ML-DFT (r2SCAN) gives monoclinic Mn14Al10Ir9 in P2/m, No. 10 a Young's modulus of 214 GPa.